Estimates for ideal, clean interfaces

surrogate r2SCAN+rVV10 predicts that P63/mmc Nd(0001) on P3121 IrGe4(0001) has a separation work of 3.09 J/m2.
surrogate r2SCAN+rVV10 predicts that Im-3m Mo(111) on P213 FeSi(110) (remark: this method failed a lab check: work of separation) has a separation work of 4.42 J/m2.
surrogate r2SCAN+rVV10 gives rhombohedral NaInSe2(11-20) on tetragonal HgCdTe2(100) [zincblende (110)] a separation work of 0.44 J/m2.
surrogate r2SCAN+rVV10 predicts that monoclinic SrNb2O6(010) on rhombohedral RbIO3(11-20) has a separation work of 0.88 J/m2.
surrogate r2SCAN+rVV10 gives tetragonal InBi(001) on tetragonal Mo2B(001) a separation work of 2.36 J/m2.
surrogate r2SCAN+rVV10 gives cubic CuS2(100) on tetragonal LaOCl(001) (remark: this method failed a lab check: work of separation) a separation work of 0.53 J/m2.
surrogate r2SCAN+rVV10 predicts that Pm-3n Nb3Ge(111) on P-3m1 TiSe2(0001) has a separation work of 2.2 J/m2.
surrogate r2SCAN+rVV10 gives cubic K2S(110) on TiO2(101) [I41/amd] a separation work of 0.75 J/m2.
surrogate r2SCAN+rVV10 predicts that hexagonal BeO(10-10) on tetragonal BaZrN2(001) has a separation work of 1.04 J/m2.
surrogate r2SCAN+rVV10 gives TiN(001) on LaOCl(001) (matlockite structure) (remark: this method failed a lab check: a work of adhesion's change between two substrates) an ideal work of separation (W_sep) of 0.49 J/m2.
surrogate r2SCAN+rVV10 predicts that P6/mmm YSi2(10-10) on Pm-3m YbHg(100) has a separation work of 2.24 J/m2.
surrogate r2SCAN+rVV10 predicts that tetragonal BaMoO4(112) on hexagonal MgTe(11-20) has a separation work of 0.72 J/m2.
surrogate r2SCAN+rVV10 predicts that hexagonal YGa2(0001) on cubic NbO(100) has a separation work of 2.73 J/m2.
surrogate r2SCAN+rVV10 predicts that cubic V3Si(110) on tetragonal SnO2(110) (remark: this method failed a lab check: work of separation) has a separation work of 3.62 J/m2.
surrogate r2SCAN+rVV10 predicts that Fm-3m LaBi(100) on I-42m Zr3GeO8(001) (remark: this method failed a lab check: work of separation) has a separation work of 1.33 J/m2.
surrogate r2SCAN+rVV10 predicts that cubic ZrN(100) on orthorhombic RuGa2(001) (remark: this method failed a lab check: work of separation) has a separation work of 2.24 J/m2.
surrogate r2SCAN+rVV10 gives monoclinic TaAs2(10-1) on trigonal NiTe2(0001) a separation work of 0.54 J/m2.
surrogate r2SCAN+rVV10 predicts that hexagonal CuS(0001) on cubic K(111) has a separation work of 1.43 J/m2.
surrogate r2SCAN+rVV10 predicts that P213 OsSi(110) on R-3m AgScO2(01-12) has a separation work of 1.65 J/m2.
surrogate r2SCAN+rVV10 predicts that Ga(010) in contact with MgB2(10−11) (aluminium diboride type) (remark: this method has passed no lab check, and failed one on pairs that react) has an ideal work of separation (W_sep) of 2.04 J/m2.
surrogate r2SCAN+rVV10 gives cubic YPt3(111) on cubic CuAu3(110) a separation work of 2.79 J/m2.
surrogate r2SCAN+rVV10 predicts that Fe(110) in contact with CdF2(111) (fluorite type) (remark: this method failed a lab check: a work of adhesion's change between two substrates) has an ideal work of separation (W_sep) of 1.24 J/m2.
surrogate r2SCAN+rVV10 gives orthorhombic PtGe2(010) on cubic CdTe(110) (remark: this method failed a lab check: work of separation) a separation work of 0.68 J/m2.
surrogate r2SCAN+rVV10 gives cubic Nb3Ge(100) on orthorhombic WP2(010) a separation work of 3.62 J/m2.